ML-DFT-r2SCAN predicts that a Co2Si/AlGaAs2(110) stack has an interface energy of 1.58 J/m².

ML-DFT-r2SCAN predicts that a V3Si/AlSb(001) stack has an interface energy of 1.25 J/m².

ML-DFT-r2SCAN predicts that an YRh5/AlN(10-10) stack has an interface energy of 1.22 J/m².

ML-DFT-r2SCAN gives ZrCr2 on ZnS(001) an interface energy of -0.23 J/m².

ML-DFT-r2SCAN gives an AuCu/CdZnTe2(001) stack an interface energy of 0.74 J/m².

ML-DFT-r2SCAN gives a Ca3Au/4H-SiC(0001) stack an interface energy of 1.39 J/m².

ML-DFT-r2SCAN gives a PtSn4/c-BN(001) stack an interface energy of 4.66 J/m².

ML-DFT-r2SCAN gives a TaNi2/GaAs(110) stack an interface energy of 1.07 J/m².

ML-DFT-r2SCAN gives a TaNi2Ga/Ge(110) stack an interface energy of 0.79 J/m².

ML-DFT-r2SCAN predicts that a PdSb/CdZnTe2(110) stack has an interface energy of 0.65 J/m².

ML-DFT-r2SCAN predicts that a WP2/SiGe(100) stack has an interface energy of 1.43 J/m².

ML-DFT-r2SCAN gives a Sm/ZnS(001) stack an interface energy of -3.97 J/m².

ML-DFT-r2SCAN predicts that a WRh3/4H-SiC(0001) stack has an interface energy of 0.41 J/m².

ML-DFT-r2SCAN predicts that a ZrC/6H-SiC(0001) stack has an interface energy of 1.92 J/m².

ML-DFT-r2SCAN gives TiNi2Ga on β-Ga2O3(-201) an interface energy of -0.21 J/m².

ML-DFT-r2SCAN predicts that a TaSi2/ZnS(110) stack has an interface energy of 1.55 J/m².